## monolayer MoSSe (S side down) on Au(110)
ML-r2SCAN+rVV10 results
unrelaxed work of adhesion: 0.83 J m-2

## PdSe₂ monolayer in contact with graphite
ML-r2SCAN+rVV10 results
unrelaxed work of adhesion: 0.33 J m-2

## HfSe₂ monolayer in contact with Pt(100)
ML-r2SCAN+rVV10 results
unrelaxed work of adhesion: 1.46 J m-2

## monolayer PtS2 on Mg(10-10)
ML-r2SCAN+rVV10 results
unrelaxed work of adhesion: 1.71 J m-2

## monolayer MoTe2 on ZrSiSe
ML-r2SCAN+rVV10 results
unrelaxed work of adhesion: 0.31 J m-2

## InSe monolayer in contact with 1T-TaSe₂
ML-r2SCAN+rVV10 results
unrelaxed work of adhesion: 0.24 J m-2

## GeS monolayer in contact with Zn(0001)
ML-r2SCAN+rVV10 results
unrelaxed work of adhesion: 0.54 J m-2

## BiOI monolayer in contact with CoSi₂(111)
ML-r2SCAN+rVV10 results
unrelaxed work of adhesion: 0.28 J m-2